Estimates for ideal, clean interfaces

ML-estimated r2SCAN+rVV10 gives the cubic HoTl(100)/tetragonal RbN3(100) interface (remark: this method failed a lab check: work of separation) a work of separation of 1.18 J/m².
ML-estimated r2SCAN+rVV10 gives Pm-3m YB6(111) on P63/mmc Ta4AlC3(0001) a work of separation of 3.5 J/m².
ML-estimated r2SCAN+rVV10 gives the rutile RuO2(100)/hexagonal ZrB2(10-11) interface a work of separation of 4.02 J/m².
ML-estimated r2SCAN+rVV10 predicts that Zr(0001) on β-gallia-structured Ga2O3(010) (remark: this method failed a lab check: a work of adhesion's change between two substrates) has a work of separation of 4.22 J/m².
ML-estimated r2SCAN+rVV10 gives the hexagonal Ti2InN(0001)/rhombohedral La4Ti3O12(0001) interface (remark: this method failed a lab check: work of separation) a work of separation of 1.93 J/m².
ML-estimated r2SCAN+rVV10 predicts that P63/mmc Re(10-11) on Pnma MoO3(100) (remark: this method failed a lab check: work of separation) has a work of separation of 2.09 J/m².
ML-estimated r2SCAN+rVV10 gives the bcc V(111)/fcc Th(100) interface a work of separation of 3.2 J/m².
ML-estimated r2SCAN+rVV10 gives the hexagonal WC(11-20)/L12 NbRh3(100) interface a work of separation of 4.84 J/m².
ML-estimated r2SCAN+rVV10 predicts that the cubic FeCo(110)/orthorhombic YGe(010) interface has a work of separation of 3.14 J/m².
ML-estimated r2SCAN+rVV10 gives the AlB2-type ThNi2(10-10)/L12 NbIr3(100) interface a work of separation of 5.73 J/m².
ML-estimated r2SCAN+rVV10 predicts that the orthorhombic MgB4(100)/orthorhombic Ag2BaSnSe4(010) interface has a work of separation of 0.62 J/m².
ML-estimated r2SCAN+rVV10 predicts that Im-3m Fe(110) on R-3m MoB2(10-14) has a work of separation of 4.11 J/m².
ML-estimated r2SCAN+rVV10 gives P63/mmc AuSn(0001) on Pm-3m LaAlO3(110) (remark: this method failed a lab check: work of separation) a work of separation of 0.87 J/m².
ML-estimated r2SCAN+rVV10 gives the tetragonal NbPd3(112)/orthorhombic SrCaSi(001) interface (remark: this method failed a lab check: work of separation) a work of separation of 2.22 J/m².
ML-estimated r2SCAN+rVV10 gives Pnma PtSi(100) on Pnnm FeSe2(010) (remark: this method failed a lab check: work of separation) a work of separation of 1.46 J/m².
ML-estimated r2SCAN+rVV10 gives the defect chalcopyrite ZnAl2Te4(100)/cubic BaSnO3(100) interface a work of separation of 0.39 J/m².
ML-estimated r2SCAN+rVV10 predicts that the tetragonal Mn2Au(110)/cubic CdS(111)A interface (remark: this method failed a lab check: work of separation) has a work of separation of 1.21 J/m².
ML-estimated r2SCAN+rVV10 predicts that the B2 PrMg(110)/tetragonal FePd(001) interface has a work of separation of 2.85 J/m².
ML-estimated r2SCAN+rVV10 gives the monoclinic MgWO4(010)/orthorhombic SrCaGe(100) interface a work of separation of 0.89 J/m².
ML-estimated r2SCAN+rVV10 predicts that the hcp Lu(0001)/orthorhombic Nb3B4(001) interface has a work of separation of 4.06 J/m².
ML-estimated r2SCAN+rVV10 gives the cubic PmPo(100)/cubic TaN(100) interface a work of separation of 1.53 J/m².
ML-estimated r2SCAN+rVV10 gives the cubic ZrRh3(100)/rhombohedral RbLuSe2(10-11) interface (remark: this method failed a lab check: work of separation) a work of separation of 1.52 J/m².
ML-estimated r2SCAN+rVV10 predicts that the hexagonal WC(10-11)/cubic LaB6(111) interface has a work of separation of 3.05 J/m².
ML-estimated r2SCAN+rVV10 gives the L21 Co2FeAl(110)/cubic InSb(110) interface (remark: this method failed a lab check: work of separation) a work of separation of 1.82 J/m².
ML-estimated r2SCAN+rVV10 gives the orthorhombic Ag3Sn(021)/orthorhombic BaAg2(011) interface a work of separation of 1.35 J/m².
ML-estimated r2SCAN+rVV10 gives the fcc Co(100)/orthorhombic AgCu2PS4(110) interface (remark: this method failed a lab check: work of separation) a work of separation of 2.27 J/m².
ML-estimated r2SCAN+rVV10 predicts that the cubic LaPd3(111)/cubic Ir(111) interface has a work of separation of 3.47 J/m².
ML-estimated r2SCAN+rVV10 gives the tetragonal CuAl2(211)/cubic CoAl(110) interface a work of separation of 3.51 J/m².
ML-estimated r2SCAN+rVV10 gives the hexagonal Co(0001)/CsCl-type PrCd(100) interface a work of separation of 3.38 J/m².
ML-estimated r2SCAN+rVV10 gives the cubic NdSe(100)/orthorhombic LaRh(010) interface a work of separation of 1.01 J/m².
ML-estimated r2SCAN+rVV10 gives P42/mnm CoF2(110) on Pm-3m TlBr(110) a work of separation of 0.42 J/m².
ML-estimated r2SCAN+rVV10 gives Pb(111) on Ca-ended CaZrO3(010) (remark: this method failed a lab check: a work of adhesion's change between two substrates) a work of separation of 0.56 J/m².